Approximate values from a learned model for real and hypothetical materials (not simulated directly)

With ML-r2SCAN, quasi-harmonic to first order, we obtain for Ba4Al3Si [#25] a r²SCAN orientation-averaged coefficient of linear thermal expansion at 300 K of 15.8 ×10⁻⁶ K⁻¹.
Calculations on Rb3ScTi3As5O23 [F-43m] with ML-r2SCAN yield an αV/3 at 300 K of 7.8 ×10⁻⁶ K⁻¹.